Task: estimate the ML-r2SCAN+rVV10 result for C44H24N4 in P-1.
Answer: distance to the next conduction band 1.34 eV

Task: estimate the ML-r2SCAN+rVV10 result for NaV$_{2}$Ge$_{2}$I$_{6}$Br$_{3}$ in Pmm2, #25.
Answer: distance to the next conduction band 0.19 eV

Task: estimate the ML-r2SCAN+rVV10 result for K$_{4}$Na$_{4}$In$_{3}$BiBr$_{18}$ in R-3, #148.
Answer: distance to the next conduction band 0.31 eV

Task: estimate the ML-r2SCAN+rVV10 result for Cs3Ca2I3Cl4 in Immm.
Answer: distance to the next conduction band 0.10 eV

Task: estimate the ML-r2SCAN result for ordered OsGe$_{0.75}$Si$_{0.25}$ in R3, #146.
Answer: distance to the next conduction band 0.23 eV

Task: estimate the ML-r2SCAN result for Na$_{2}$SrBe$_{2}$S$_{4}$ in C2/m, #12.
Answer: distance to the next conduction band 0.72 eV

Q: What does ML-r2SCAN+rVV10 give for C$_{12}$H$_{24}$Br$_{2}$N$_{6}$S$_{3}$Zn in R3, #146?
A: The distance to the next conduction band is 0.04 eV.

Q: What does ML-r2SCAN give for Y$_{3}$CuGeS$_{7}$ in P6$_{3}$, #173?
A: The distance to the next conduction band is 0.36 eV.

Task: estimate the ML-r2SCAN+rVV10 result for N$_{11}$H$_{12}$O$_{7}$V in P2$_{1}$/m, #11.
Answer: distance to the next conduction band 0.00 eV

Q: What does ML-r2SCAN+rVV10 give for Cs2LiAuCl6 in I4/mmm?
A: The distance to the next conduction band is 3.72 eV.

Task: estimate the ML-r2SCAN+rVV10 result for Dy2CdS4 in Fd-3m.
Answer: distance to the next conduction band 1.07 eV

Task: estimate the ML-r2SCAN result for calcium magnesium nitride in I4/mcm, #140.
Answer: distance to the next conduction band 1.30 eV